Surrogate-model predictions

Q: What does estimated HSE06 hybrid DFT give for Hf on Mg's site next to Te on O's site in MgO (Fm-3m) (remark: shallow levels aren't counted)?
A: The (+1/+2) thermodynamic transition level above the valence band edge is 5.17 eV.

Q: What does ML-estimated HSE06 hybrid DFT give for a beryllium–manganese defect pair (Be_i–Mn_i) in cubic SZn (remark: shallow levels aren't counted)?
A: The (+2/+3) thermodynamic transition level above the valence band edge is 1.62 eV.

Q: What does ML-estimated HSE06 hybrid DFT give for a calcium–sulfur defect pair (Ca_Zr–S_O) in m-O2Zr (remark: shallow levels aren't counted)?
A: The (0/+2) thermodynamic transition level above the valence band edge is 1.89 eV.

Task: estimate the ML-predicted HSE06 hybrid DFT result for a gallium–tantalum defect pair (Ga_Zn–Ta_Zn) in GaInO4Zn (P2/m, monoclinic) (an ordered alloy) (remark: shallow levels aren't counted).
Answer: (+3/+4) thermodynamic transition level above the valence band edge 2.1 eV

Q: What does estimated HSE06 hybrid DFT give for an indium–tin defect pair (In_B–Sn_B) in BN (F-43m, cubic) (remark: shallow levels aren't counted)?
A: The (+1/+2) thermodynamic transition level above the valence band edge is 0.02 eV.

Q: What does ML-predicted HSE06 hybrid DFT give for a magnesium–scandium defect pair (Mg_Al–Sc_Al) in AlN (remark: shallow levels aren't counted)?
A: The (-1/0) thermodynamic transition level above the valence band edge is 0.72 eV.

Q: What does estimated HSE06 hybrid DFT give for a carbon–carbon defect pair (C_O–C_i) in A-La2O3 (remark: shallow levels aren't counted)?
A: The (+4/+6) thermodynamic transition level above the valence band edge is 2.08 eV.

Task: estimate the surrogate HSE06 hybrid DFT result for interstitial K next to interstitial Na in HfO2 (Pca21) (remark: shallow levels aren't counted).
Answer: (-2/0) thermodynamic transition level above the valence band edge 5.73 eV

Task: estimate the ML-HSE06 hybrid DFT result for a phosphorus–zinc defect pair (P_O–Zn_Hf) in ordered Hf0.5Zr0.5O2 (Pc, monoclinic) (an ordered alloy) (remark: shallow levels aren't counted).
Answer: (-3/-1) thermodynamic transition level above the valence band edge 3.2 eV

Q: What does surrogate HSE06 hybrid DFT give for an antimony–silicon defect pair (Sb_Ga–Si_Ga) in AsGa (remark: shallow levels aren't counted)?
A: The (+1/+2) thermodynamic transition level above the valence band edge is 1.24 eV.

Q: What does ML-predicted HSE06 hybrid DFT give for a calcium–fluorine defect pair (Ca_In–F_i) in c-In2O3 (remark: shallow levels aren't counted)?
A: The (-2/-1) thermodynamic transition level above the valence band edge is 1.56 eV.

Q: What does ML-estimated HSE06 hybrid DFT give for Ca on Ga's site next to interstitial C in wurtzite GaN (P63mc) (remark: shallow levels aren't counted)?
A: The (0/+1) thermodynamic transition level above the valence band edge is 1.73 eV.